Machine-learning estimates, not calculations

estimated r²SCAN+rVV10 gives trigonal La₂O₃ (0001) covered by monoclinic CaAl₄O₇ (100) a W_sep of 1.3 J/m2.
estimated r²SCAN+rVV10 predicts that orthorhombic BaZnF₄ (010) covered by tetragonal HfO₂ (001) has a W_sep of 0.9 J/m2.
estimated r²SCAN+rVV10 gives P-6m2 WC(10-11) on R-3m B13C2(01-12) a W_sep of 4.6 J/m2.
estimated r²SCAN+rVV10 gives cubic HoS (100) covered by tetragonal Zr₂Ni (101) a W_sep of 1.9 J/m2.
estimated r²SCAN+rVV10 predicts that orthorhombic TiGe₂ (010) covered by cubic LuMg (100) has a W_sep of 2.9 J/m2.
estimated r²SCAN+rVV10 gives the Ca (001)/B-terminated TiB₂ (0001) interface (remark: this method has passed no lab check, and failed one on pairs that react) a W_sep of 3.4 J/m2.
estimated r²SCAN+rVV10 predicts that I4/mmm In(110) on I4/mcm CsN3(101) (remark: this method failed a lab check: work of separation) has a W_sep of 0.3 J/m2.
estimated r²SCAN+rVV10 gives orthorhombic Zn₂SnO₄ (001) [spinel (100)] covered by orthorhombic FeAl₃Si₂ (001) (remark: this method failed a lab check: work of separation) a W_sep of 2.8 J/m2.
estimated r²SCAN+rVV10 gives tetragonal CuBSe₂ (110) covered by tetragonal FeNi (001) (remark: this method failed a lab check: work of separation) a W_sep of 2.2 J/m2.
estimated r²SCAN+rVV10 predicts that Pm-3m YAg(111) on Pnma TiB(001) has a W_sep of 2.9 J/m2.
estimated r²SCAN+rVV10 predicts that hexagonal PbI₂ (0001) covered by cubic ScAl₃ (110) (remark: this method failed a lab check: work of separation) has a W_sep of 0.5 J/m2.
estimated r²SCAN+rVV10 predicts that P-3m1 SrMg2Sb2(0001) on P-1 In4Sn3O12(001) has a W_sep of 2.2 J/m2.